Machine-learning estimates, not calculations

ML-r2SCAN+rVV10 predicts that P-3m1 CaO2H2(0001) on Fddd Ag2SeO4(001) has an interfacial work of separation of 0.42 J m-2.
ML-r2SCAN+rVV10 predicts that the tetragonal RuO2(100)/monoclinic TaSe3(001) interface has an interfacial work of separation of 0.4 J m-2.
ML-r2SCAN+rVV10 predicts that the cubic ErMg(111)/trigonal BaMg2Sb2(0001) interface (remark: this method failed a lab check: work of separation) has an interfacial work of separation of 1.51 J m-2.
ML-r2SCAN+rVV10 predicts that the orthorhombic RuSb2(110)/rhombohedral RbHoSe2(10-14) interface has an interfacial work of separation of 0.48 J m-2.
ML-r2SCAN+rVV10 predicts that Pnma IrSi(010) on P-6m2 TaN(10-11) has an interfacial work of separation of 4.21 J m-2.
ML-r2SCAN+rVV10 predicts that the orthorhombic Ir2Si(001)/tetragonal BaWO4(001) interface (remark: this method failed a lab check: work of separation) has an interfacial work of separation of 0.79 J m-2.
ML-r2SCAN+rVV10 predicts that Ni(001)/W5Si3(101) (remark: this method has passed no lab check, and failed one on pairs that react) has an interfacial work of separation of 4.62 J m-2.
ML-r2SCAN+rVV10 predicts that the hexagonal Hf5Si3(10-10)/orthorhombic BaPd(010) interface has an interfacial work of separation of 1.84 J m-2.
ML-r2SCAN+rVV10 gives the tetragonal RuO2(101)/tetragonal V5Si3(101) interface an interfacial work of separation of 4.44 J m-2.
ML-r2SCAN+rVV10 gives the tetragonal In(101)/TaN(10-10) (P-6m2) interface an interfacial work of separation of 1.08 J m-2.
ML-r2SCAN+rVV10 gives the tetragonal In(101)/tetragonal Ba2SnO4(001) interface (remark: this method failed a lab check: work of separation) an interfacial work of separation of 0.76 J m-2.
ML-r2SCAN+rVV10 predicts that Fm-3m Co2FeSi(111) on R-3m NaInSe2(11-20) (remark: this method failed a lab check: work of separation) has an interfacial work of separation of 1.77 J m-2.
ML-r2SCAN+rVV10 gives Al(001)/LiGaO2(100) (remark: this method failed a lab check: a work of adhesion's change between two substrates) an interfacial work of separation of 2.02 J m-2.
ML-r2SCAN+rVV10 predicts that the cubic CuI(110)/monoclinic Ga2O3(100) interface has an interfacial work of separation of 0.24 J m-2.
ML-r2SCAN+rVV10 predicts that the hexagonal Hf(10-11)/trigonal SiTe2(10-10) interface has an interfacial work of separation of 2.81 J m-2.
ML-r2SCAN+rVV10 predicts that the orthorhombic PbZrO3(100)/monoclinic NdS2(100) interface has an interfacial work of separation of 0.88 J m-2.